Surrogate-model predictions

Crystal  Symmetry  System  Method  Remark  Result
zinc-blende gallium(III) arsenide  -  (v(Ga) + Mnᵢ) complex  estimated HSE06 hybrid DFT  shallow levels aren't counted  (+/0) CTL above the VBM 0.13 eV
alpha-quartz germania  P3₁21, trigonal  (N(O) + Naᵢ) complex  ML-HSE06 hybrid DFT  shallow levels aren't counted  (+/0) CTL above the VBM 2.43 eV
periclase (magnesia)  -  (Ca(Mg) + Te(O)) complex  ML-predicted HSE06 hybrid DFT  shallow levels aren't counted  (2+/+) CTL above the VBM 1.38 eV
m-hafnia  -  (Fe(Hf) + v(Hf)) complex  estimated HSE06 hybrid DFT  shallow levels aren't counted  (0/-) CTL above the VBM 1.16 eV
4H-SiC  P63mc  Ag on C's site next to Sb on Si's site  ML-predicted HSE06 hybrid DFT  shallow levels aren't counted  (0/-) CTL above the VBM 1.73 eV
wurtzite aluminum nitride  P6₃mc, hexagonal  (Mn(Al) + Ti(Al)) complex  ML-HSE06 hybrid DFT  shallow levels aren't counted  (2+/+) CTL above the VBM 0.74 eV
bixbyite In2O3  Ia-3  Ag on In's site next to W on In's site  surrogate HSE06 hybrid DFT  shallow levels aren't counted  (3+/2+) CTL above the VBM 0.11 eV
InGaZnO₄ (IGZO)  P2/m, monoclinic  (La(Ga) + Zn(Ga)) complex, an ordered alloy  ML-predicted HSE06 hybrid DFT  shallow levels aren't counted  (+/0) CTL above the VBM 0.4 eV
wurtzite gallium(III) nitride  P6₃mc, hexagonal  (Fᵢ + Gaᵢ) complex  estimated HSE06 hybrid DFT  shallow levels aren't counted  (2+/0) CTL above the VBM 2.57 eV
zincite (zinc(II) oxide)  -  (Cl(O) + Mnᵢ) complex  ML-predicted HSE06 hybrid DFT  shallow levels aren't counted  (3+/2+) CTL above the VBM 1.04 eV
β-Si3N4  P63/m  C on N's site next to Nb on Si's site  ML-predicted HSE06 hybrid DFT  shallow levels aren't counted  (-/2-) CTL above the VBM 5.02 eV
2H-molybdenum disulphide  P6₃/mmc, hexagonal  (Cl(S) + O(S)) complex  ML-estimated HSE06 hybrid DFT  shallow levels aren't counted  (+/0) CTL above the VBM 0.88 eV